Estimates for ideal, clean interfaces

## Pm-3m SrZrO3(100) on I4/mmm Ba2ZrO4(001)
surrogate r2SCAN+rVV10 results
interface separation energy: 2.62 J m-2

## orthorhombic perovskite-structured YAlO3(001) with a NiAl(110) overlayer
surrogate r2SCAN+rVV10 results
remark: this method failed a lab check: a work of adhesion's change between two substrates
work of interfacial separation per unit area: 1.71 J m-2

## RbDyO2(10-14) deposited on SnSe2(0001)
surrogate r2SCAN+rVV10 results
interface separation energy: 0.48 J m-2

## HfS3(001) deposited on ZnSe(110)
surrogate r2SCAN+rVV10 results
interface separation energy: 0.22 J m-2

## TaSb2(001) deposited on TbHg(111)
surrogate r2SCAN+rVV10 results
interface separation energy: 2.82 J m-2

## Pm-3m ScAl3(100) on R-3c AlF3(10-14)
surrogate r2SCAN+rVV10 results
remark: this method failed a lab check: work of separation
interface separation energy: 0.78 J m-2

## ThGe(100) deposited on ThCl4(001)
surrogate r2SCAN+rVV10 results
remark: this method failed a lab check: work of separation
interface separation energy: 0.63 J m-2

## PbTe(110) deposited on HfSe2(0001)
surrogate r2SCAN+rVV10 results
interface separation energy: 0.35 J m-2

## HfGe2(010) deposited on TaAs2(10-1)
surrogate r2SCAN+rVV10 results
interface separation energy: 1.87 J m-2

## MgB2(10-10) deposited on PtCoO2(01-12)
surrogate r2SCAN+rVV10 results
interface separation energy: 3.2 J m-2

## Pm-3m ThTe(110) on R3c BiFeO3(11-20)
surrogate r2SCAN+rVV10 results
remark: this method failed a lab check: work of separation
interface separation energy: 3.55 J m-2

## Pnma Ir3Si4(100) on Pnma CaSnO3(010)
surrogate r2SCAN+rVV10 results
remark: this method failed a lab check: work of separation
interface separation energy: 2.85 J m-2

## NdOBr(001) deposited on ThO2(110)
surrogate r2SCAN+rVV10 results
interface separation energy: 0.38 J m-2

## TlBr(100) deposited on CaZrO3(010)
surrogate r2SCAN+rVV10 results
interface separation energy: 0.6 J m-2

## MgPd(110) deposited on CuAl2(110)
surrogate r2SCAN+rVV10 results
interface separation energy: 2.56 J m-2

## Ni3C(01-12) deposited on PbCl2(001)
surrogate r2SCAN+rVV10 results
remark: this method failed a lab check: work of separation
interface separation energy: 1.32 J m-2

## Co2MnSi(111) deposited on CuAl(10-1)
surrogate r2SCAN+rVV10 results
interface separation energy: 4.05 J m-2

## HfRu(100) deposited on RbCaF3(100)
surrogate r2SCAN+rVV10 results
remark: this method failed a lab check: work of separation
interface separation energy: 1.45 J m-2

## WC(11-20) deposited on Ta5Si3(101)
surrogate r2SCAN+rVV10 results
interface separation energy: 5.46 J m-2

## ZnO2H2(001) deposited on AlGaN2(010) [wurtzite (10-10)]
surrogate r2SCAN+rVV10 results
interface separation energy: 1.95 J m-2

## Pt3Ge(101) deposited on Al(111)
surrogate r2SCAN+rVV10 results
interface separation energy: 3.7 J m-2

## Fm-3m La(100) on I4/mcm W2B(211)
surrogate r2SCAN+rVV10 results
interface separation energy: 3.41 J m-2

## P63/mmc MnSb(10-11) on Fm-3m Ni(111)
surrogate r2SCAN+rVV10 results
interface separation energy: 3.05 J m-2

## TaN(10-10) (P-6m2) deposited on Hf3Te2(001)
surrogate r2SCAN+rVV10 results
interface separation energy: 0.47 J m-2

## R-3m PdCoO2(01-12) on Fm-3m NaBr(100)
surrogate r2SCAN+rVV10 results
remark: this method failed a lab check: work of separation
interface separation energy: 0.52 J m-2

## P6/mmm ZrB2(10-11) on F-43m CdTe(111)B
surrogate r2SCAN+rVV10 results
remark: this method failed a lab check: work of separation
interface separation energy: 1.46 J m-2

## NiGe(101) deposited on KHoS2(10-14)
surrogate r2SCAN+rVV10 results
remark: this method failed a lab check: work of separation
interface separation energy: 1.1 J m-2

## MgAu(110) deposited on CuAlSe2(101)
surrogate r2SCAN+rVV10 results
remark: this method failed a lab check: work of separation
interface separation energy: 0.89 J m-2

## P42/mnm CrO2(110) on Pnma NiGe(101)
surrogate r2SCAN+rVV10 results
interface separation energy: 1.76 J m-2

## Mo2C(111) deposited on MgAg(110)
surrogate r2SCAN+rVV10 results
interface separation energy: 2.63 J m-2

## TaTe2(20-1) deposited on CuMnAs(100)
surrogate r2SCAN+rVV10 results
interface separation energy: 0.97 J m-2

## W5Si3-structured Mo5Si3(101) with a Ti(0001) overlayer
surrogate r2SCAN+rVV10 results
remark: this method has passed no lab check, and failed one on pairs that react
work of interfacial separation per unit area: 4.87 J m-2